crystal; space group; system; theory; solution enthalpy referenced to the pure solute element [eV]
bcc titanium; -; isolated Sb impurity; ML-r²SCAN; -1.57
Mo; Im-3m; dilute Al solute; ML-r²SCAN; -0.65
metallic silver; Fm-3m; isolated Ir impurity; ML-r²SCAN; 1.64
cobalt metal; Im-3m; isolated Al impurity; ML-r²SCAN; -1.02
aluminium; Fm-3m; isolated V impurity; ML-r²SCAN; -0.74
W; Pm-3n; dilute Al solute; ML-r²SCAN; 0.01
In; Fm-3m; dilute La solute; ML-r²SCAN; -1.78
hafnium metal; P63/mmc; isolated Al impurity; ML-r²SCAN; -0.63